monoclinic CuNb₃O₈ (space group C2/m) by ML-r2SCAN meta-GGA → vibrational free energy (298 K) 37 meV/atom
tetragonal Ba₅Hf₄O₁₄Pd (space group P4/m) by ML-r2SCAN meta-GGA → vibrational free energy (298 K) 13 meV/atom
BiIrC4 (space group Fm-3m) by ML-r2SCAN meta-GGA → vibrational free energy (298 K) 54 meV/atom
tetragonal SiTe₄Zn₂ (space group I-42m) by ML-r2SCAN+rVV10 → vibrational free energy (298 K) -42 meV/atom
tetragonal Mg₃O₄Zn (space group I-42m) by ML-r2SCAN meta-GGA → vibrational free energy (298 K) 51 meV/atom
BaTc2B2 (space group I4/mmm) by ML-r2SCAN meta-GGA → vibrational free energy (298 K) 13 meV/atom
orthorhombic Ac₂O₇Ta₂Te (space group Pmma) by ML-r2SCAN+U → vibrational free energy (298 K) 15 meV/atom
SrCa4Zn4Sb2P4 (space group I-4) by ML-r2SCAN+rVV10 → vibrational free energy (298 K) -23 meV/atom
cubic SiSr₂ (space group Fm-3m) by ML-r2SCAN meta-GGA → vibrational free energy (298 K) -44 meV/atom
monoclinic FePSe₅Zn (space group C2/c) by ML-r2SCAN+U → vibrational free energy (298 K) -30 meV/atom
monoclinic Ba₆O₁₂Ru₂Zn (space group C2/m) by ML-r2SCAN meta-GGA → vibrational free energy (298 K) 11 meV/atom
monoclinic Ba₆S₅Se (space group C2/m) by ML-r2SCAN+rVV10 → vibrational free energy (298 K) -44 meV/atom